Machine-learning estimates, not calculations

Crystal; Method; Remark; Work of separation [J/m²]
Fd-3m TiW(110) [bcc (110)] on P3221 CaIr2P2(10-10); estimated r2SCAN+rVV10; this method failed a lab check: work of separation; 3.1
tetragonal Ta2Ni(211)/tetragonal CaMoO4(112) stack; estimated r2SCAN+rVV10; this method failed a lab check: work of separation; 2.1
hexagonal MoSe2(0001)/trigonal Ho2O2Se(0001) stack; estimated r2SCAN+rVV10; -; 0.4
Y(0001) on LaAlO3(10−10); estimated r2SCAN+rVV10; this method failed a lab check: a work of adhesion's change between two substrates; 1.9